Estimated by a model fitted to DFT

We ran ML-estimated r2SCAN+rVV10 on rhombohedral RbTmO2(0001) covered by cubic Ir(110) (remark: this method failed a lab check: work of separation) and found that its separation work is 0.5 J m-2.